Learned estimates of DFT results for known or invented materials (not simulated directly)

Within ML-r2SCAN, Am2O5Se2Ti2 in I4/mmm is found to have a reflectance at 550 nm of 22 %. Cu2V3SiS6 in Amm2 was studied in ML-r2SCAN, where its reflectance at 550 nm equals 40 %. Sr2CeZn3Ge4 (strontium cerium zinc germanide) in P-4m2 was studied in ML-r2SCAN, where its reflectance at 550 nm equals 50 %. Within ML-r2SCAN, Pt4Cu3Zn intermetallic in I4/mmm is found to have a reflectance at 550 nm of 58 %. Within ML-r2SCAN, Sr2Pd5Cr4 intermetallic in Fmmm is found to have a reflectance at 550 nm of 51 %. SrSn5 intermetallic in P2_1/m was studied in ML-r2SCAN, where its reflectance at 550 nm equals 71 %. Within ML-r²SCAN+rVV10, Sr7CaCoAgBi3Pd6 in P2/m is found to have a reflectance at 550 nm of 45 %. Hf4Ru3Ta intermetallic in Pmmm was studied in ML-r2SCAN, where its reflectance at 550 nm equals 53 %. Zr2WS6 (zirconium tungsten sulfide) in C2/m was studied in ML-r²SCAN+rVV10, where its reflectance at 550 nm equals 34 %. CuIr2La5RhSn6Zr in R-3m was studied in ML-r2SCAN, where its reflectance at 550 nm equals 49 %. Pd6PtGe (palladium platinum germanide) in Cmmm was studied in ML-r2SCAN, where its reflectance at 550 nm equals 63 %. Within ML-r2SCAN, ScRuCoZr intermetallic in I4/mmm is found to have a reflectance at 550 nm of 49 %. Within ML-r2SCAN, MnW2Ni9 intermetallic in P4/mmm is found to have a reflectance at 550 nm of 64 %. Sc2Au5Al intermetallic in P4/mmm was studied in ML-r2SCAN, where its reflectance at 550 nm equals 53 %. Within ML-r2SCAN, Ag10Au4HfMg3Sc12 in C2 is found to have a reflectance at 550 nm of 50 %. Rh3PdGe4 in P4/mmm was studied in ML-r2SCAN, where its reflectance at 550 nm equals 51 %. Within ML-r²SCAN+rVV10, Bi5Br9I6Sr20 in Pnnm is found to have a reflectance at 550 nm of 20 %. BaNdMn2O5 (barium neodymium manganese oxide) in P4/mmm was studied in ML-r²SCAN+U, where its reflectance at 550 nm equals 9 %. Y4Co2Zn intermetallic in R-3m was studied in ML-r2SCAN, where its reflectance at 550 nm equals 49 %. Within ML-r2SCAN, Sr2PdZn3 intermetallic in Fmmm is found to have a reflectance at 550 nm of 64 %. Within ML-r2SCAN, BaCaPt2C (barium calcium platinum carbide) in I-4m2 is found to have a reflectance at 550 nm of 36 %. MnRh5Ni4 intermetallic in P4/mmm was studied in ML-r2SCAN, where its reflectance at 550 nm equals 69 %. Sc2Ir5Ge in Pbam was studied in ML-r2SCAN, where its reflectance at 550 nm equals 53 %. Y8Ru3Al2 in Cmmm was studied in ML-r2SCAN, where its reflectance at 550 nm equals 52 %.